Estimates, from a fitted model

Columns: ML-estimated refraction index; ML-estimated atomic volume [Å³ per atom]; ML-estimated melting point [kelvin]; ML-estimated Debye temperature [kelvins]
CaMnO8P2 | 1.9, 11.7, 1300, 530
rubidium lead trifluoride | 1.6, 21, 893, 196
Zn0.2Ga0.8N (P63mc) | 2.3, 11.4, 2140, 599
H12O16P6Ti2Zn3 | 1.7, 11.5, 720, 372
tetragonal Rb3ZnCl5 (rubidium zinc chloride) (I4/mcm, No. 140) | 1.6, 31, 796, 168
CaY2O4 (calcium yttrium oxide) | 1.9, 13.8, 2431, 493
Mg3Mo3O16Si2 | 1.8, 13.0, 1279, 447
Pb0.69Cd0.31F2 (lead cadmium fluoride) | 1.7, 15.6, 1017, 231
BeSnP2 (beryllium tin phosphide) | 3.2, 19.7, 1393, 441
CdH4Br3N | 1.8, 17.9, 541, 169
O4SbTb | 2.0, 12.9, 2023, 422
Fe2AsClO4 | 1.8, 14.2, 1329, 361
Ca3O8Si2Zn | 1.7, 12.6, 1838, 526
orthorhombic GdZrNbO6 (gadolinium zirconium niobium oxide) (Pnma, No. 62) | 2.2, 12.6, 2180, 470
rhombohedral Li2BiI5 (lithium bismuth iodide) (R-3m, No. 166) | 2.7, 35, 745, 135
CaHf(BO3)2 | 1.8, 11.2, 1903, 526
FeKO6Si2 | 1.7, 13.1, 1436, 497
BrK2O6Tl3 | 2.0, 18.7, 1069, 198
Cl3FeH6O3 | 1.7, 13.0, 422, 283
O11P4Sr | 1.6, 13.1, 1059, 423
As2Sr8O13 | 1.8, 15.0, 1996, 394
Ga4GeO4 | 2.2, 15.4, 1478, 391
Br4H4NiO2Rb2 | 1.7, 21, 596, 169
Nd1.5Tl1.5Mg0.5SiS7 | 2.5, 24, 1171, 232
NaEuP2H4Sn0.06Ge0.94S7 | 2.1, 19.5, 743, 240
KLiSnF6 (potassium lithium tin fluoride) | 1.4, 14.2, 976, 295
Cs6CuCl8 | 1.6, 36, 766, 136
Cs2Mg2Mo3O12 (cesium magnesium molybdenum oxide) | 1.7, 18.0, 1213, 269
As2AuO8Y | 1.9, 13.6, 1272, 344
Br3Cl11Sr3Tc2 | 1.9, 27, 722, 180
tetragonal Ba2S7Si2Zn (P-421m, No. 113) | 2.1, 25, 1401, 273
Zn0.25Mn0.75F2 (zinc manganese fluoride) | 1.5, 12.6, 1253, 392